Output of a DFT surrogate for materials that may not exist (not calculations).

ML-r2SCAN+rVV10 gives amorphous W49Sb33Se18 (at.%) (remark: a learned potential made the glass) a formation energy relative to the pure elements of 0.19 eV atom⁻¹.
ML-DFT-r2SCAN gives amorphous Si56La44 oxynitride with 20% N (remark: a learned potential made the glass) an estimated energy gap including band tails of 3.51 eV.
ML-DFT-r2SCAN gives Ag2CdSiS4 [Pmn21] (remark: without LO-TO splitting) a maximum zone-center phonon frequency (no LO-TO splitting) of 515 1/cm.
ML-DFT-r2SCAN gives Sr4In5Ge2 [P2/m] a ρ(300 K) of 53 μΩ-cm.
ML-DFT-r2SCAN gives the (011) surface of SrLaGaO4 [P2_12_12_1] an ionization potential (IP) of 5.07 eV.
ML-r2SCAN with HSE06's shift gives amorphous In11Ge9Te80 (at.%) (remark: a learned potential made the glass; this method failed a lab check) an estimated E_Tauc of 0.61 eV.
ML-r2SCAN+rVV10 gives amorphous Ga51Ni41P8 oxide (remark: a learned potential made the glass) an E of 101 GPa.
an ML model of a dielectric-dependent hybrid with spin–orbit coupling predicts that β-Al0.25In0.5Ga1.25O3/β-Al0.5In0.5GaO3 on β-Al0.5In0.5GaO3(010) (remark: this method failed a lab check) has a VBO (β-Al0.25In0.5Ga1.25O3 − β-Al0.5In0.5GaO3) of -0.07 eV.